Crystal  Method  Remark  Estimated Tauc optical gap [eV]
Ge<sub>33</sub>As<sub>32</sub>Se<sub>35</sub> glass  ML-r²SCAN with HSE06's shift  a learned potential made the glass; this method failed a lab check  0.9